# Surrogate-model predictions for materials that may not exist (not first-principles results)

Calculations on BaAuTa (P-6m2) with ML-r2SCAN yield a mean interband ε2 from 800 to 2500 nm of 21.5.

Calculations on KY(SO₄)₂ (R3̄, #148) with ML-r2SCAN yield an elastic constant (C44) of 19.8 GPa.

With ML-r²SCAN+rVV10 shifted to the HSE06 gap, we obtain for C₄H₃N₃O₄Mg (Pca2₁, #29) an onset of direct absorption at 10 per μm of 4.29 eV.

Calculations on NdCu4Au (F-43m) with ML-r2SCAN (remark: 4f moments left out) yield a lead of parallel spins over the best other order of 2 meV per magnetic atom.

Calculations on Mg₅Cd₂SiAs₂P₄ (P2₁, #4) with ML-HSE06 yield a volume of 22.0 Å³/atom.

Calculations on BaNiIrO₆ (barium nickel iridium oxide) (P312, #149) with ML-r²SCAN+U yield an electron mass (along c) of 13.4 m_e.

Calculations on CaAgInSn intermetallic (Pmmm, #47) with ML-r2SCAN yield a Debye temperature of 230 K.

With ML-HSE06, we obtain for CdZnSe₂ (cadmium zinc selenide) (I4̄2d, #122) a refractive index of 2.47.

Calculations on EuIrN4 (Cmcm) with ML-r2SCAN yield an interband ε2 (1.25 eV) of 10.5.

With ML-r²SCAN+rVV10, we obtain for Ge2IClF2 (P4mm) a cohesive energy of 3.45 eV/atom.

With ML-r²SCAN + SOC, we obtain for PbBiVO₆ (lead bismuth vanadium oxide) (P4₂nm, #102) a valence spin splitting of 2.17 meV.

With ML-r²SCAN and r²SCAN+rVV10, we obtain for HgMoSe2 (R3m) a highest polar longitudinal frequency of 323 cm-1.